Estimates for ideal, clean interfaces

Calculations on Bi2Ru2O7(111) [Fd-3m]/FeAl6(001) [Cmcm] with surrogate r2SCAN+rVV10 yield a W_sep of 3.7 J/m^2.

With surrogate r2SCAN+rVV10, we obtain for WC(11-20) [P-6m2]/ZrNi3(10-11) [P6_3/mmc] a W_sep of 4.7 J/m^2.

Calculations on Li(110) [Im-3m]/Ag(100) [Fm-3m] with surrogate r2SCAN+rVV10 yield a W_sep of 2 J/m^2.

Calculations on ZrC(100) [Fm-3m]/InSe(0001) [P-6m2] with surrogate r2SCAN+rVV10 (remark: this method failed a lab check: work of separation) yield a W_sep of 0.5 J/m^2.

Calculations on TlAgTe(001) [Pnma]/MgTiO3(0001) [R-3] with surrogate r2SCAN+rVV10 yield a W_sep of 0.6 J/m^2.

Calculations on VB(010) [Cmcm]/CoGe2(111) [Cmce] with surrogate r2SCAN+rVV10 yield a W_sep of 3.6 J/m^2.

With surrogate r2SCAN+rVV10, we obtain for K3Sb(0001) [P6_3/mmc]/K2Te(111) [Fm-3m] a W_sep of 0.4 J/m^2.

Calculations on Co2AlSi2(01-11) [P-3m1]/ScF3(110) [Pm-3m] with surrogate r2SCAN+rVV10 (remark: this method failed a lab check: work of separation) yield a W_sep of 0.8 J/m^2.

With surrogate r2SCAN+rVV10, we obtain for CdCl2(0001) [R-3m]/RbTmO2(10-14) [R-3m] a W_sep of 0.3 J/m^2.

With surrogate r2SCAN+rVV10, we obtain for InP(110) [F-43m]/Sr2Ta2O7(010) [Cmcm] a W_sep of 0.8 J/m^2.

Calculations on R32 Ni3Se2(10-11) on I4/mcm CoSn2(101) with surrogate r2SCAN+rVV10 yield a W_sep of 1.2 J/m^2.

Calculations on TiAl(001) [P4/mmm]/AlSb(100) [F-43m] with surrogate r2SCAN+rVV10 (remark: this method failed a lab check: work of separation) yield a W_sep of 3.3 J/m^2.

With surrogate r2SCAN+rVV10, we obtain for MoP2(010) [Cmc2_1]/TaB2(0001) [P6/mmm] a W_sep of 3.2 J/m^2.

Calculations on ZrGe(001) [Pnma]/LiPb(11-20) [R-3m] with surrogate r2SCAN+rVV10 yield a W_sep of 1.2 J/m^2.

Calculations on P-3m1 CaZn2P2(0001) on P63mc CdS(0001)A with surrogate r2SCAN+rVV10 yield a W_sep of 0.9 J/m^2.

Calculations on Ag(110) [Fm-3m]/V2C(010) [Pbcn] with surrogate r2SCAN+rVV10 yield a W_sep of 2.5 J/m^2.

With surrogate r2SCAN+rVV10, we obtain for the interface between Cu(111) and Ta-terminated Ta2N(10−11) (ε-Fe2N structure) (remark: this method has passed no lab check, and failed one on pairs that react) a W_sep of 3.9 J/m^2.

With surrogate r2SCAN+rVV10, we obtain for Cmcm NbB(111) on P-6m2 ZrTe(10-11) a W_sep of 3.2 J/m^2.

Calculations on Ti5Al2C3(0001) [R-3m]/PtTe2(0001) [P-3m1] with surrogate r2SCAN+rVV10 yield a W_sep of 2.5 J/m^2.

Calculations on YPO4(100) [I4_1/amd]/ZrO2(111) [Fm-3m] with surrogate r2SCAN+rVV10 yield a W_sep of 1.5 J/m^2.

With surrogate r2SCAN+rVV10, we obtain for Im-3m W(110) on Fm-3m PbS(111) (remark: this method failed a lab check: work of separation) a W_sep of 0.8 J/m^2.

Calculations on GaSe(0001) [P-6m2]/NaF(100) [Fm-3m] with surrogate r2SCAN+rVV10 yield a W_sep of 0.2 J/m^2.

With surrogate r2SCAN+rVV10, we obtain for Rb2TeCl6(111) [Fm-3m]/ZrO2(101) [P4_2/nmc] a W_sep of 0.5 J/m^2.

With surrogate r2SCAN+rVV10, we obtain for Fe3C(010) [Pnma]/HfB2(11-20) [P6/mmm] a W_sep of 4.1 J/m^2.